Estimated by a model fitted to DFT

- rhombohedral oxyfluoride-type YOF(0001)–Ru(0001) interface: ML-estimated r²SCAN+rVV10 (remark: this method failed a lab check: a work of adhesion's change between two substrates) interfacial work of separation 0.65 J m⁻²
- B-terminated aluminium diboride-type ScB$_2$(11$\bar{2}$1)–Sr(111) interface: ML-estimated r²SCAN+rVV10 (remark: this method has passed no lab check, and failed one on pairs that react) interfacial work of separation 2.22 J m⁻²
- LaCd(110) deposited on RbSmS$_2$(10$\bar{1}$4): ML-estimated r²SCAN+rVV10 (remark: this method failed a lab check: work of separation) interfacial work of separation 1.15 J m⁻²
- Pr$_2$O$_2$S(0001) deposited on RbDyO$_2$(10$\bar{1}$4): ML-estimated r²SCAN+rVV10 interfacial work of separation 1.01 J m⁻²
- Gd$_2$BiO$_2$(001) deposited on Sb(0001): ML-estimated r²SCAN+rVV10 interfacial work of separation 1.63 J m⁻²
- WSi$_2$(110) deposited on YMg(110): ML-estimated r²SCAN+rVV10 interfacial work of separation 2.98 J m⁻²
- rhombohedral Ga$_2$O$_3$(10$\bar{1}$1) deposited on BaTe$_3$(100): ML-estimated r²SCAN+rVV10 interfacial work of separation 0.93 J m⁻²
- P42/mnm SnO2(110) on Fdd2 PdF4(100): ML-estimated r²SCAN+rVV10 interfacial work of separation 1.23 J m⁻²
- TiN(100) deposited on PdTe(0001): ML-estimated r²SCAN+rVV10 interfacial work of separation 1.59 J m⁻²
- Ba$_2$Nb$_5$O$_9$(001) deposited on CdTe(100): ML-estimated r²SCAN+rVV10 (remark: this method failed a lab check: work of separation) interfacial work of separation 0.93 J m⁻²
- Ta$_2$N(0001) deposited on Rh(100): ML-estimated r²SCAN+rVV10 interfacial work of separation 6.96 J m⁻²
- Nb(100) deposited on CoSn$_2$(110): ML-estimated r²SCAN+rVV10 interfacial work of separation 3.44 J m⁻²
- Cu$_2$GeS$_3$(010) deposited on Te(10$\bar{1}$0): ML-estimated r²SCAN+rVV10 interfacial work of separation 0.32 J m⁻²
- Nb(110) deposited on BaNb$_4$O$_6$(100): ML-estimated r²SCAN+rVV10 interfacial work of separation 3.31 J m⁻²
- Fm-3m TbAs(100) on P63/mmc Al5C3N(0001): ML-estimated r²SCAN+rVV10 (remark: this method failed a lab check: work of separation) interfacial work of separation 0.73 J m⁻²
- YGa$_2$(0001) deposited on Cr$_3$Si(111): ML-estimated r²SCAN+rVV10 interfacial work of separation 3.39 J m⁻²
- TiSi(210) deposited on Li(110): ML-estimated r²SCAN+rVV10 interfacial work of separation 1.71 J m⁻²
- Bi(01$\bar{1}$2) deposited on Mo$_5$Si$_3$(110): ML-estimated r²SCAN+rVV10 interfacial work of separation 2.19 J m⁻²
- Pm-3m HoMg(110) on I-42d CuGaS2(110): ML-estimated r²SCAN+rVV10 (remark: this method failed a lab check: work of separation) interfacial work of separation 2.32 J m⁻²
- FeNi(001) deposited on triclinic HfZrO$_4$(001) [baddeleyite (001)]: ML-estimated r²SCAN+rVV10 (remark: this method failed a lab check: work of separation) interfacial work of separation 1.86 J m⁻²
- Cr$_2$O$_3$(0001) deposited on Na$_2$Te(111): ML-estimated r²SCAN+rVV10 interfacial work of separation 1.54 J m⁻²
- Co$_2$MnSn(110) deposited on Zr(0001): ML-estimated r²SCAN+rVV10 interfacial work of separation 3.93 J m⁻²
- Mo$_3$Ga(110) deposited on TbZn(110): ML-estimated r²SCAN+rVV10 interfacial work of separation 3.75 J m⁻²
- HfH$_2$(112) deposited on ZrTe$_2$(0001): ML-estimated r²SCAN+rVV10 interfacial work of separation 1.09 J m⁻²